According to ML-r²SCAN, K2PtAg3 (R-3m) has a shear modulus of 21.7 GPa.
At the ML-r²SCAN level, Sc6CuAl5 (Cmmm) shows a shear modulus of 44.5 GPa.
At the ML-r²SCAN level, Sm2CF2 (P-3m1) shows a shear modulus of 67 GPa.
At the ML-r²SCAN level, LaPt3Si2 (P63/mmc) shows a shear modulus of 48.6 GPa.